Rough figures, taken from calculations and perturbed at random

monoclinic ZrO2, substitutional Ta on the Zr site immediately neighbouring C occupying one O site by approximate HSE06 (remark: the host may rearrange around C_O–Ta_Zr(+7); C_O–Ta_Zr(+7) may not be converged; C_O(+6) may not be converged) → reaction energy gain for C_O(+6) + Ta_Zr(+1) → C_O–Ta_Zr(+7) -1.68 eV
β-Ga2O3, F_O substitutional defect immediately neighbouring a vacant O site by approximate HSE06 → pair binding energy at total charge +1 0.29 eV
monoclinic HfO2, first-neighbour pair formed by Ta substituting for Hf and La at a site normally held by Hf by approximate HSE06 → binding energy (positive if they attract) (between neutral defects) 3.7 eV
bixbyite In2O3, missing O atom beside Ti in place of one In atom by approximate HSE06 → binding energy of the neutral pair 0.48 eV
zinc-blende GaP, substitutional zinc on the gallium sublattice beside tellurium on the phosphorus site by approximate HSE06 → binding energy (positive if they attract) (Fermi level at the valence band's top) 0.85 eV
zinc-blende InP, nearest-neighbor pair of a vacancy on the In site and O at a P site by approximate HSE06 (remark: O_P–v_In(+2) can rearrange into a lower defect; O_P–v_In can rearrange into a lower defect; the host may rearrange around O_P–v_In(+2); v_In(0) can rearrange into a lower defect; the host may rearrange around v_In(0); v_In can rearrange into a lower defect) → binding energy when E_F lies at the valence band's top 1.28 eV
zinc-blende GaAs (space group F-43m), nearest-neighbor pair of O replacing an As atom and substitutional Be on the Ga sublattice by approximate HSE06 → binding energy of the neutral pair 1.6 eV
rutile TiO2, V_O-V_Ti complex by approximate HSE06 (remark: sensitive to the host's soft mode) → binding energy for E_F pinned at mid-gap 0.65 eV
wurtzite AlN (space group P63mc), O on the N site beside Ga substituting for Al by approximate HSE06 → binding energy with the Fermi level at the valence band's top -0.19 eV
corundum (Al2O3), complex of a vacancy left by a missing O atom and substitutional Ca on the Al site at nearest-neighbour separation by approximate HSE06 → binding energy of the +1 complex 2.11 eV
SiGe, ordered as zinc blende (the real alloy is random), B_Ge-O_i complex by approximate HSE06 → neutral binding energy 0.62 eV
rutile SnO2, V_Sn defect as a nearest neighbour of Nb at a site normally held by Sn by approximate HSE06 (remark: the host may rearrange around Nb_Sn–v_Sn(0); Nb_Sn–v_Sn can rearrange into a lower defect; v_Sn(0) can rearrange into a lower defect; the host may rearrange around v_Sn(0); v_Sn can rearrange into a lower defect) → binding energy of the neutral pair 3.16 eV